Values estimated by a neural network for known or invented materials (not first-principles results).

| Formula | Symmetry | System | Method | Remark | Result |
|---|---|---|---|---|---|
| orthorhombic Nb3Si10Ni5Pd6 | No. 65 | - | ML-DFT (r2SCAN) | - | formation enthalpy -0.5 eV/atom |
| Ge0.90625Si0.09375/GaSb0.5N0.5 interface, pseudomorphic on Si0.5Ge0.5(001) | - | - | ML-HSE06 + spin-orbit coupling | this method failed a lab check | valence-band edge of Si0.09375Ge0.90625 above that of GaN0.5Sb0.5 -0.1 eV |
| CaSi on diamond (100) | - | - | ML-DFT (r2SCAN) | - | interfacial energy σ 3.9 J/m² |
| crystalline NbYN2 on top of a-ZrO2 | - | - | ML-DFT (r2SCAN) | a learned potential made the glass; this method failed a lab check | gate electrode EWF 3.5 eV |
| orthorhombic Ag3SbS4 | No. 31 | (010) surface | ML-r2SCAN+rVV10 | - | E_vac − E_VBM 5.8 eV |
| Ca5Ga6O14 | Cmc21 | Ga and Ca on each other's sites, charge: 0 | ML-DFT (r2SCAN) | - | formation energy of a close antisite pair 2.0 eV |
| amorphous Sb30Ge11Se33Te26 | - | - | ML-DFT (r2SCAN) | a learned potential made the glass | static dielectric constant 29 |
| orthorhombic Sc8PdPt2 | No. 71 | (001) surface | ML-DFT (r2SCAN) | - | surface energy 1.4 J/m² |
| β-Al0.5In0.25Ga1.25O3/β-Ga1.5In0.5O3 interface, pseudomorphic on β-Al0.25Ga1.75O3(010) | - | - | an ML model of a dielectric-dependent hybrid + spin-orbit coupling | this method failed a lab check | valence-band edge of β-Al0.5In0.25Ga1.25O3 above that of β-In0.5Ga1.5O3 0.0 eV |
| monoclinic K3RbLu4Hg4O12 | No. 14 | - | ML-DFT (r2SCAN) | - | formation enthalpy -2.2 eV/atom |
| trigonal C17H11NO4 | No. 164 | - | ML-DFT (r2SCAN) | without LO-TO splitting | highest optical phonon frequency at Γ 3260 cm-1 |
| amorphous (ZrO2)0.47(SrO)0.437(Ta2O5)0.093 | - | - | ML-DFT (r2SCAN) | a learned potential made the glass | static dielectric constant 17 |